These calculated values have been blurred a little, so none is exact

α-Al2O3, nearest-neighbor pair of zirconium in place of one aluminum atom and lanthanum in place of one aluminum atom by approximate HSE06 → thermodynamic charge transition level (+3/+2) from the valence band 0.3 eV
TiO2, vacancy-mediated La_Ti (V_Ti partner) in charge state -5, anatase by approximate r2SCAN → migration enthalpy (along [1 0 0]) 2.17 eV
C (Fd-3m), hafnium migration by the interstitial mechanism, diamond-cubic, charge +1, unpaired electrons: 1 by approximate r2SCAN (remark: In r2SCAN a form with the displaced host atom further from the guest, or the host further rearranged, lies up to 1.2 eV below the lowest compact form) → rate-limiting migration barrier (in all three dimensions) 2.73 eV
h-BN, O at a N site next to an extra, interstitial H atom by approximate HSE06 (remark: O_N–H_i(+2) is lower with its parts further apart) → ε(+2/+1) referenced to the valence band edge 0.08 eV
zinc-blende InP, complex of Be on the In sublattice and O at a site normally held by P at nearest-neighbour separation by approximate HSE06 → ε(+2/0) referenced to the valence band edge -0.15 eV
hexagonal La2O3, Sr_La-Zr_La pair by approximate HSE06 → binding energy evaluated at the conduction band's bottom -0.13 eV
β-Si3N4, B on Si's site next to C on N's site by approximate HSE06 → 0/-1 level relative to the VBM 1.68 eV
monoclinic HfO2 (P21/c), Sr at a site normally held by Hf and substitutional C on the O site on neighbouring sites by approximate HSE06 → binding energy of the -3 complex -0.38 eV